# A fitted model's guesses for known or invented materials

MnNbSn4Se3S5 (F-43m) by ML-r2SCAN+rVV10 => shear modulus of elasticity 13 GPa
Ca4CdO5 (C2/m) by ML-r²SCAN => shear modulus of elasticity 73 GPa
Mn-Co compound MnCo₃ (#166) by ML-r²SCAN => shear modulus of elasticity 99 GPa
lutetium indium carbide (Lu₃InC) (#63) by ML-r²SCAN => shear modulus of elasticity 57 GPa
Mg6Au5Sn (Immm) by ML-r²SCAN => shear modulus of elasticity 23 GPa
samarium calcium germanide (Sm₂CaGe₂) (#127) by ML-r²SCAN => shear modulus of elasticity 47 GPa
aluminum niobium oxide (Al₂NbO₅) (#194) by ML-r²SCAN => shear modulus of elasticity 107 GPa
calcium manganese sulfide (CaMn₃S₄) (#223) by ML-r²SCAN => shear modulus of elasticity 19 GPa
BeYGaS4 (Pmma) by ML-r²SCAN => shear modulus of elasticity 35 GPa
La3Co2Zn9 (Immm) by ML-r²SCAN => shear modulus of elasticity 30 GPa
Zr-Bi compound ZrBi (#63) by ML-r²SCAN => shear modulus of elasticity 49 GPa
lithium vanadium zinc oxide (Li₃VZn₈O₁₂) (#148) by ML-r²SCAN => shear modulus of elasticity 43 GPa
V-Co-Ni compound VCoNi₂ (#123) by ML-r²SCAN => shear modulus of elasticity 122 GPa
Zr3CrFe2PtPb3 (P4/mmm) by ML-r²SCAN => shear modulus of elasticity 47 GPa
copper lanthanum phosphide (CuLa₂P₃) (#9) by ML-r2SCAN+rVV10 => shear modulus of elasticity 45 GPa
Ba-Th-Pt compound BaThPt₄ (#216) by ML-r2SCAN+rVV10 => shear modulus of elasticity 53 GPa
Ru-Rh-Cr compound Ru₆RhCr (#123) by ML-r²SCAN => shear modulus of elasticity 170 GPa
MgPd14Au (Amm2) by ML-r²SCAN => shear modulus of elasticity 48 GPa
CsNdHgSe3 (Cmcm) by ML-r²SCAN => shear modulus of elasticity 14 GPa
Ti-Zn-Pt-W compound Ti₉Zn₆Pt₄W₆ (#164) by ML-r²SCAN => shear modulus of elasticity 75 GPa
Ta4MnFe (P4/mmm) by ML-r²SCAN => shear modulus of elasticity 93 GPa
vanadium cadmium iron oxide (V₂Cd₆Fe₃O₁₄) (#143) by ML-r2SCAN+U+rVV10 => shear modulus of elasticity 42 GPa
Sr-Ir-Ga compound SrIr₃Ga₂ (#191) by ML-r²SCAN => shear modulus of elasticity 84 GPa
La-Zn-Ga compound La₃Zn₆Ga₂ (#187) by ML-r²SCAN => shear modulus of elasticity 31 GPa